Crystal	Method	Remark	Result
junction between β-(Al0.25Ga0.75)2O3 and β-Al0.25In0.25Ga1.5O3 on a (−201) β-Al1.25Ga0.75O3 substrate	an ML model of a dielectric-dependent hybrid + spin-orbit coupling	this method failed a lab check	ΔEv (β-Al0.5Ga1.5O3 relative to β-Al0.25In0.25Ga1.5O3) -0.21 eV
NaTaO3/Ba0.5Pb0.5Zr0.75Ge0.25O3 on SrTiO3(001)	an ML model of a dielectric-dependent hybrid + spin-orbit coupling	this method failed a lab check	ΔEv (NaTaO3 relative to Ba0.5Pb0.5Zr0.75Ge0.25O3) -1.01 eV
junction between NaSbO3 and Y0.5Bi0.5GaO3 on a (001) SrTiO3 substrate	an ML model of a dielectric-dependent hybrid + spin-orbit coupling	this method failed a lab check	ΔEv (NaSbO3 relative to Y0.5Bi0.5GaO3) -1.73 eV
YScO3/CaTiO3 on Ba0.5Sr0.5Zr0.25Ge0.75O3(001)	an ML model of a dielectric-dependent hybrid + spin-orbit coupling	this method failed a lab check	ΔEv (YScO3 relative to CaTiO3) -0.06 eV
junction between NaSbO3 and PbZr0.25Ge0.75O3 on a (001) SrZrO3 substrate	an ML model of a dielectric-dependent hybrid + spin-orbit coupling	this method failed a lab check	ΔEv (NaSbO3 relative to PbZr0.25Ge0.75O3) -1.07 eV
junction between AcGaO3 and Ca0.5Pb0.5SnO3 on a (001) BaTiO3 substrate	an ML model of a dielectric-dependent hybrid + spin-orbit coupling	this method failed a lab check	ΔEv (AcGaO3 relative to Ca0.5Pb0.5SnO3) -0.72 eV
junction between β-AlIn0.25Ga0.75O3 and β-Al1.25In0.25Ga0.5O3 on a (−201) β-Al0.5Ga1.5O3 substrate	an ML model of a dielectric-dependent hybrid + spin-orbit coupling	this method failed a lab check	ΔEv (β-AlIn0.25Ga0.75O3 relative to β-Al1.25In0.25Ga0.5O3) 0.08 eV
β-In0.25Ga1.75O3/β-AlGaO3 on β-Al0.5In0.25Ga1.25O3(010)	an ML model of a dielectric-dependent hybrid + spin-orbit coupling	this method failed a lab check	ΔEv (β-In0.25Ga1.75O3 relative to β-AlGaO3) -0.04 eV
LaScO3/KTaO3 on PrScO3(001)	an ML model of a dielectric-dependent hybrid + spin-orbit coupling	this method failed a lab check	ΔEv (LaScO3 relative to KTaO3) -0.03 eV
junction between BaSn0.5Ti0.5O3 and BaTiO3 on a (001) YInO3 substrate	an ML model of a dielectric-dependent hybrid + spin-orbit coupling	this method failed a lab check	ΔEv (BaSn0.5Ti0.5O3 relative to BaTiO3) -0.55 eV
junction between Ba0.5Sr0.5TiO3 and K0.5Na0.5SbO3 on a (001) BaTiO3 substrate	an ML model of a dielectric-dependent hybrid + spin-orbit coupling	this method failed a lab check	ΔEv (Ba0.5Sr0.5TiO3 relative to K0.5Na0.5SbO3) 0.74 eV
junction between CaSnO3 and Sr0.5Pb0.5TiO3 on a (001) LaAlO3 substrate	an ML model of a dielectric-dependent hybrid + spin-orbit coupling	this method failed a lab check	ΔEv (CaSnO3 relative to Sr0.5Pb0.5TiO3) -2.04 eV